According to ML-DFT-r2SCAN, the V_Hf^0 defect in trigonal In3Hf2 (space group P-3m1, trigonal) (Hf-rich) has an E_f (unrelaxed) of 1.4 eV.
At the ML-r²SCAN+rVV10 level, a Ca(001)/LaB6(111) stack shows a metal–substrate distance of 2.1 Å.
According to ML-DFT-r2SCAN, orthorhombic AuRhPt4Al2 (space group C222_1, orthorhombic) (remark: probably metallic, and in good metals electrons carry most of the heat) has a κ_min of 0.80 W m-1 K-1.
According to ML-r²SCAN+rVV10 shifted to the HSE06 gap, TlHgSbF6 (space group C2/c) has an optical birefringence at 589 nm of 0.17.
According to ML-DFT-r2SCAN, Sr3Al3As5 (space group P-43m) has a cohesive energy per atom of 3.8 eV atom⁻¹.
At the ML-DFT-HSE06 level, trigonal AlSiCN (space group P3m1, trigonal) shows a refraction index of 2.3.
According to ML-DFT-r2SCAN, orthorhombic ScHoS3 (space group Pnma, orthorhombic) (at 300 K) has a median phonon MFP for thermal transport of 11 nm.
At the ML-DFT-r2SCAN level, Mo5NiRh6 (space group Immm) shows a N(EF) of 0.7 per eV per atom.
At the ML-DFT-r2SCAN level, a (121) slab of orthorhombic CoYSi2 (space group Immm, orthorhombic) shows an average surface stress (fxx + fyy)/2 (positive in tension) of 1.4 N/m.
At the ML-HSE06 with spin–orbit coupling level, the interface of InP with Hg0.625Cd0.375S0.875Se0.125 on a (001) In0.875Ga0.125P substrate shows an estimated bandgap of InP of 1.4 eV.
At the ML-DFT-HSE06 level, monoclinic LuAgTe2 (space group C2/m, monoclinic) shows an estimated smallest direct gap including spin–orbit coupling (SOC) of 1.5 eV.
At the ML-DFT-r2SCAN level, rhombohedral BiAsO3 (space group R3c, rhombohedral) shows an elastic modulus c12 of 26 GPa.
At the ML-DFT-r2SCAN level, Rh4PdGa3 (space group P4/mmm) shows a crystal density of 11 g/cm3.
According to ML-DFT-r2SCAN, monoclinic Mo3SnCs2O12 (space group C2, monoclinic) has an estimated smallest direct gap including spin–orbit coupling (SOC) of 3.9 eV.
According to ML-r²SCAN+rVV10, rhombohedral CuAuY2 (space group R3m, rhombohedral) has an ε2^inter(5 eV) of 5.8.
At the ML-r²SCAN+rVV10 level, RbBaP (space group P-62m) shows a κ_min of 0.36 W m-1 K-1.